Estimates for ideal, clean interfaces

Q: What does ML-predicted r²SCAN+rVV10 give for an antifluorite Ir₂P(100)/tetragonal Mo₂B(101) stack?
A: The work of separation is 5.9 J/m².

Task: estimate the ML-predicted r²SCAN+rVV10 result for a tetragonal TaMoN(001)/rhombohedral SrSn₂As₂(0001) stack.
Answer: work of separation 0.8 J/m²

Task: estimate the ML-predicted r²SCAN+rVV10 result for Fm-3m Au(110) on C2/m Hf2Te(001).
Answer: work of separation 1.7 J/m²

Q: What does ML-predicted r²SCAN+rVV10 give for Fd-3m PrMg2(110) on Pm-3m AuZn(110)?
A: The work of separation is 2.5 J/m².

Task: estimate the ML-predicted r²SCAN+rVV10 result for Im-3m V(100) on I-43d Bi4Ge3O12(100) (remark: this method failed a lab check: work of separation).
Answer: work of separation 3.1 J/m²

Task: estimate the ML-predicted r²SCAN+rVV10 result for a hexagonal Pt₂Si₃(0001)/orthorhombic La₄O₄Se₃(100) stack (remark: this method failed a lab check: work of separation).
Answer: work of separation 1.1 J/m²

Q: What does ML-predicted r²SCAN+rVV10 give for a tetragonal PdHg(101)/tetragonal Ni₃P(100) stack?
A: The work of separation is 2.4 J/m².

Task: estimate the ML-predicted r²SCAN+rVV10 result for a hexagonal TiSe(101̄0)/body-centered cubic Nb(110) stack.
Answer: work of separation 2.6 J/m²

Task: estimate the ML-predicted r²SCAN+rVV10 result for Fm-3m Mg2Sn(110) on I-42m Cu2ZnSiTe4(110).
Answer: work of separation 0.8 J/m²

Task: estimate the ML-predicted r²SCAN+rVV10 result for a cubic LuMg(100)/A15 Nb₃Au(111) stack.
Answer: work of separation 3.3 J/m²

Task: estimate the ML-predicted r²SCAN+rVV10 result for NiSi(111) covered by Mo(110) (remark: this method has passed no lab check, and failed one on pairs that react).
Answer: work of separation 4.3 J/m²

Q: What does ML-predicted r²SCAN+rVV10 give for a hexagonal NbSe₂(0001)/body-centered cubic V(110) stack?
A: The work of separation is 2.9 J/m².

Task: estimate the ML-predicted r²SCAN+rVV10 result for a cubic TaC(100)/tetragonal Mo₅Si₃(100) stack.
Answer: work of separation 3.4 J/m²

Task: estimate the ML-predicted r²SCAN+rVV10 result for Fd-3m ZrW2(100) on Cmcm HfSi2(010).
Answer: work of separation 5.2 J/m²

Q: What does ML-predicted r²SCAN+rVV10 give for P-6m2 ZrTe(10-10) on Pbam Y4C5(110)?
A: The work of separation is 1 J/m².

Task: estimate the ML-predicted r²SCAN+rVV10 result for an orthorhombic Cu₃Sn(001)/hexagonal ZrNi₃(101̄0) stack.
Answer: work of separation 3.5 J/m²

Task: estimate the ML-predicted r²SCAN+rVV10 result for an orthorhombic Mo₂C(101)/orthorhombic Cu₃AsS₄(010) stack (remark: this method failed a lab check: work of separation).
Answer: work of separation 3.2 J/m²

Task: estimate the ML-predicted r²SCAN+rVV10 result for Pnnm CuSe2(010) on P-3m1 AgScSe2(0001) (remark: this method failed a lab check: work of separation).
Answer: work of separation 0.7 J/m²

Q: What does ML-predicted r²SCAN+rVV10 give for Fm-3m ZrO2(110) on I-43d Bi4Ge3O12(110)?
A: The work of separation is 1.9 J/m².

Task: estimate the ML-predicted r²SCAN+rVV10 result for an AlB2-type YbSi₂(112̄1)/cubic GaP(110) stack (remark: this method failed a lab check: work of separation).
Answer: work of separation 1.2 J/m²

Q: What does ML-predicted r²SCAN+rVV10 give for Pmmn Ag3Sn(100) on Pm-3m HfRu(100)?
A: The work of separation is 3 J/m².

Task: estimate the ML-predicted r²SCAN+rVV10 result for a cubic MgPd(100)/CsCl-type TiRe(110) stack.
Answer: work of separation 3.9 J/m²

Q: What does ML-predicted r²SCAN+rVV10 give for an orthorhombic Sr₃P₄(010)/orthorhombic FeP₂(101) stack?
A: The work of separation is 1.3 J/m².

Q: What does ML-predicted r²SCAN+rVV10 give for a tetragonal BaTiO₃(110)/rhombohedral NaInS₂(101̄4) stack?
A: The work of separation is 0.7 J/m².

Q: What does ML-predicted r²SCAN+rVV10 give for an orthorhombic Mo₂C(010)/t-HfO₂(100) stack (remark: this method failed a lab check: work of separation)?
A: The work of separation is 2.3 J/m².

Q: What does ML-predicted r²SCAN+rVV10 give for a NaCl-type KH(110)/tetragonal ZnGeAs₂(101) stack?
A: The work of separation is 0.9 J/m².

Q: What does ML-predicted r²SCAN+rVV10 give for Rh(001) on HfC(001) (rock salt structure) (remark: this method has passed no lab check, and failed one on pairs that react)?
A: The work of separation is 3.9 J/m².

Q: What does ML-predicted r²SCAN+rVV10 give for a cubic Yb(100)/cubic MgAg(110) stack?
A: The work of separation is 1.7 J/m².

Q: What does ML-predicted r²SCAN+rVV10 give for a hexagonal AlN(112̄0)/monoclinic HfS₃(001) stack?
A: The work of separation is 0.4 J/m².

Q: What does ML-predicted r²SCAN+rVV10 give for P6/mmm TiB2(10-11) on P-3m1 Nd2O3(01-11) (remark: this method failed a lab check: work of separation)?
A: The work of separation is 1.7 J/m².

Q: What does ML-predicted r²SCAN+rVV10 give for a cubic FeNi₃(111)/tetragonal WSi₂(101) stack?
A: The work of separation is 4.4 J/m².

Task: estimate the ML-predicted r²SCAN+rVV10 result for Pm-3m PrHg(110) on P-62m TaN(10-10).
Answer: work of separation 3.3 J/m²